Learned estimates of DFT results for known or invented materials (not first-principles results):

We ran ML-DFT (r2SCAN) on the (201) facet of ordered Mg0.5Zn0.5Te [Cm] and found that its VBM depth below vacuum is 5.8 eV.
We ran ML-DFT (PBEsol) on Nb6SnBi [P-3m1] and found that its shear modulus is 51 GPa.